# Machine-learning estimates for real and hypothetical materials (not calculations)

According to ML-r2SCAN with hybrid band edges, a film of B0.8Ta0.2O1.7 on Si (remark: a learned potential made the glass; this method failed a lab check) has an electron injection barrier of 1.66 eV. At the ML model of a dielectric-dependent hybrid + spin-orbit coupling level, the junction between Sr0.5Ca0.5ZrO3 and LaScO3, (001) orientation, at the in-plane lattice constant of YAl0.25Lu0.75O3 (remark: this method failed a lab check) shows a conduction band offset of LaScO3 with respect to Sr0.5Ca0.5ZrO3 of 0.79 eV. At the ML-r2SCAN with HSE06 band edges level, the diamond(111)/HfMo2 interface (remark: this method failed a lab check) shows a barrier height ΦBn of 4.18 eV. According to ML-r2SCAN+rVV10, monolayer arsenene on Ag(111) has an ideal work of separation (unrelaxed) of 0.83 J/m². At the ML-HSE06 level, Sr2Ca4Pt3C12I6N12 (P-1) shows an estimated band gap Eg of 2.20 eV. At the ML-HSE06 level, Ba2OF2 (Ibam) shows an estimated band gap Eg of 4.42 eV. At the ML-r2SCAN level, monoclinic CaCuSn4Au (Cm) shows a bulk modulus K of 59 GPa. At the ML-HSE06 + spin-orbit coupling level, Zn0.3125Cd0.6875Se/GaSb on In0.25Al0.75Sb(110) (remark: this method failed a lab check) shows a valence band offset of Zn0.3125Cd0.6875Se with respect to GaSb of -1.36 eV. According to ML-r2SCAN+U, SiNiGa2O6 (R-3m) has a formation energy from the elements of -2.15 eV per atom. According to ML-r2SCAN, the (10-12) surface of ZrMgZn4 (P6/mmm) has a work function φ of 4.04 eV. At the ML-r2SCAN level, Y0.85Zr0.09Ge0.06 metallic glass (remark: a learned potential made the glass; the modulus is about 15% above a fully relaxed glass's) shows an E-modulus of 41.3 GPa. At the ML-r2SCAN+rVV10 level, the (001) surface of Zn2Sn4Br9Cl3 (P-1) shows a surface energy per unit area of 0.15 J/m².